Estimates, from a fitted model

Columns: ML-estimated atomic volume [Å³]; ML-estimated enthalpy of formation [eV/atom]; ML-estimated Young's modulus [gigapascals]; ML-estimated thermal conductivity [W/(cm K)]
La3PbCr: 31 -0.37 53 0.012
TaAu: 17.3 -0.13 211 0.37
Mn17Si2Ge4: 13.1 -0.19 175 0.056
HgH9O5: 9.3 -0.9 22.5 0.013
Cs2LiVO6: 17.5 -1.9 33.1 0.011
RbTl2BrF6: 20 -1.9 27.5 0.0063
CoBa5ON9H3 (space group Aea2): 16.4 -0.76 47.9 0.015
Pr0.94FeRh0.06O3: 11.9 -2.8 202 0.048